Estimates, from a fitted model

# ML-estimated thermal conductivity [W/(cm K)]; ML-estimated Debye temperature [K]; ML-estimated bulk modulus [GPa]; ML-estimated mean atomic volume [Å³ per atom]
AlZrSbO₆, 0.122, 687, 213, 10.9
Li₀.₀₄₅InCu₀.₇₀₅Ag₀.₂Te₂, 0.0157, 183, 39.6, 30
Sr3Nb2ZnS9, 0.0077, 286, 62, 22
Li₈GeSe₆, 0.0199, 283, 32.7, 19.7
Tb-Sn-Hg compound TbSn₆Hg₆, 0.134, 141, 54, 25
LiY0.64Lu0.36F4, 0.0429, 397, 84, 11.8
NaCaSb, 0.0218, 267, 33.2, 29
Fe₀.₇₁₄Cr₀.₃₀₆Mo₀.₈₇Co₀.₁₁Bi, 0.0271, 231, 112, 17.8
Be₂Sn₂Sb₇Te₃As₃, 0.0134, 211, 41.2, 28
Ge₀.₉₅Se₀.₉₅Te₀.₀₅, 0.0116, 218, 34.1, 24
magnesium lutetium molybdenum sulfide Mg₀.₉₉₉Lu₀.₀₀₁MoS₄, 0.0285, 261, 34.5, 23
potassium aluminum selenide KAlSe₂, 0.0159, 191, 21.9, 28
tetragonal RbNdTe₂.₄Se₁.₆ (P4/nbm), 0.0096, 183, 32.6, 33
Zn₀.₈₄Be₀.₀₃₈Cd₀.₀₀₂Mg₀.₁₂Se, 0.0375, 272, 64, 23
thulium cobalt antimonide TmCoSb, 0.0238, 274, 106, 19.7
SmZn3P3, 0.0322, 353, 74, 19.8